A fitted model's guesses for possibly hypothetical materials.

Bi3InSi6O18 [P-3m1]
functional: ML-r2SCAN
estimated E_gap: 3.84 eV

Bi5Te2 [Cmcm], (010) surface
functional: ML-PBEsol
surface energy: 0.22 J m-2

Pt₃Te₄(0001)/cubic InN(110)
functional: ML-r2SCAN+rVV10
remark: this method failed a lab check
separation work: 0.83 J m-2

Fm-3m Al(100) on R-3m Ba3V2O8(0001)
functional: ML-r2SCAN+rVV10 with HSE06 band edges
remark: this method failed a lab check
n-type Schottky barrier: 1.77 eV

SrFeIr [Imma, orthorhombic]
functional: ML-r2SCAN
formation energy from the elements: -0.06 eV/atom

ZnGa₂S₄(100)/SrN₂O₆(100) heterojunction
functional: ML-r2SCAN+rVV10 with HSE06 band edges
valence band offset E_v(ZnGa₂S₄) − E_v(SrN₂O₆): 2.30 eV

Rb₂KAlO₃ [Cmme, orthorhombic], (010) facet
functional: ML-r2SCAN
surface energy: 0.32 J m-2

La2SiN3 [C2/m]
functional: ML-HSE06
clamped-ion dielectric permittivity ε(∞): 7.14

Cs₃TeO₄Cl [P-43m, cubic]
functional: an ML model of an optimally tuned hybrid with spin-orbit coupling
estimated E_gap: 7.00 eV

Ba₂InGaO₅ [Imma, orthorhombic], F-for-O substitution
functional: ML-r2SCAN with HSE06 band edges
remark: further charges may be stable
trap level E_t − E_v (0/+): 2.86 eV

Cs₂TlSbCl₆ [R3, rhombohedral]
functional: ML-r2SCAN+rVV10
hole effective mass: 0.40 m₀

a-Si₀.₆₅₂N₀.₃₄₈:H (34 at.% H, mass density 2.464 g cm⁻³)
functional: ML-r2SCAN
remark: a learned potential made the glass
static relative permittivity ε_r: 10.0